Surrogate-model predictions

* hexagonal GaN, complex of As on the N sublattice and Cl substituting for N at nearest-neighbour separation: surrogate HSE06 binding energy (positive if they attract) (between neutral defects) 0.15 eV
* monoclinic ZrO2 in P21/c, Ba_Zr substitutional defect paired with Sn substituting for Zr at nearest-neighbour distance: surrogate HSE06 neutral complex dissociation energy 0.69 eV
* SiGe, ordered as zinc blende (the real alloy is random), single Pd atom replacing Si in the first coordination shell of the Pd-on-Ge substitution: estimated HSE06 energy released by the reaction Pd_Ge(0) + Pd_Si(-1) → Pd_Ge–Pd_Si(-1) 1 eV
* baddeleyite-type HfO2, Na on Hf's site next to Y on Hf's site: estimated HSE06 neutral binding energy 0.89 eV
* hafnon, HfSiO4, Cu-on-Si substitution and interstitial Cu side by side: ML-HSE06 fixed-charge binding energy for Cu_Si(-3) + Cu_i(+1) → Cu_Si–Cu_i(-2) 2.15 eV
* β-Si3N4, substitutional Ge on the Si site directly beside P on the Si sublattice: ML-estimated HSE06 binding energy (positive if they attract) (Fermi level at the conduction band's bottom) -1.52 eV
* InGaZnO4 in P2/m, B substituting for In next to the Cd-on-Zn substitution, an ordered alloy: surrogate HSE06 binding energy with pair and constituents neutral 0.26 eV
* monoclinic Ga2O3, Ga substituting for O next to a Ti_Ga substitution: ML-HSE06 E_B (neutral) 1.17 eV
* orthorhombic Si2N2O, Na on Si's site next to O on N's site: ML-predicted HSE06 binding energy at E_F = the valence band's top 1.14 eV
* alpha-Al2O3 in R-3c, nearest-neighbor pair of the O vacancy and an As_Al substitution: ML-HSE06 charge-conserving binding energy for As_Al(-2) + v_O(-1) → As_Al–v_O(-3) 2.49 eV
* bulk hexagonal BN, nearest-neighbor pair of Ca replacing a B atom and C on the B site: ML-HSE06 reaction energy gain for C_B(+1) + Ca_B(-1) → C_B–Ca_B(0) 2.01 eV
* α-quartz GeO2 in P3121, In substituting for Ge adjacent to the Cl_i defect: ML-estimated HSE06 binding energy of the -2 complex -0.04 eV
* diamond cubic Si in Fd-3m, Co atom at an interstitial site paired with a Cu atom at an interstitial site: ML-predicted HSE06 energy released by the reaction Co_i(0) + Cu_i(0) → Co_i–Cu_i(0) 0.64 eV
* alpha-quartz SiO2 in P3221, complex of Ba substituting for Si and an extra, interstitial Cu atom: surrogate HSE06 complex binding energy for total charge -1 3 eV
* wurtzite AlN, nearest-neighbour configuration of Hf substituting for Al and a single Fe atom replacing Al: surrogate HSE06 binding energy (positive if they attract) (Fe_Al(0) + Hf_Al(+1) → Fe_Al–Hf_Al(+1)) 0.09 eV
* hexagonal La2O3, F on O's site next to Sn on La's site: estimated HSE06 defect-pair binding energy for F_O(-1) + Sn_La(-3) → F_O–Sn_La(-4) 0.85 eV
* rutile TiO2, Na on the Ti site beside As on the O site: ML-HSE06 binding energy (positive if they attract) (As_O(-1) + Na_Ti(-3) → As_O–Na_Ti(-4)) -0.18 eV
* bixbyite In2O3, nearest-neighbor pair of substitutional selenium on the oxygen sublattice and calcium on the indium site: estimated HSE06 binding energy for Ca_In(-1) + Se_O(+6) → Ca_In–Se_O(+5) 3.14 eV
* 4H-SiC, Li_Si substitutional defect as a nearest neighbour of a vacancy left by a missing Si atom: ML-estimated HSE06 association energy for Li_Si(0) + v_Si(0) → Li_Si–v_Si(0) 1.15 eV
* In0.5Ga0.5As, with In and Ga in alternate (001) planes (the real alloy is mostly random), 1NN complex of Zn occupying one Ga site with the Se-on-As substitution: surrogate HSE06 binding energy of the 0 complex 0.48 eV
* zinc-blende CdTe in F-43m, first-neighbour pair formed by one Cl atom in an interstitial position and an extra Cr atom between lattice sites: surrogate HSE06 binding energy with pair and constituents neutral 1.05 eV
* Hf0.5Zr0.5O2 in hafnia's polar orthorhombic form, with Hf and Zr in alternate (001) planes, La on Hf's site next to interstitial C: ML-HSE06 charge-neutral pair binding energy 2.96 eV
* bixbyite Y2O3, complex of Ge on the Y site and a Mo atom occupying an Y site: ML-estimated HSE06 energy lowering upon pairing, Ge_Y(-2) + Mo_Y(-1) → Ge_Y–Mo_Y(-3) 0.56 eV
* tetragonal SnO, C_O-F_i complex: ML-predicted HSE06 binding energy (attraction positive) for C_O(0) + F_i(+1) → C_O–F_i(+1) 1.32 eV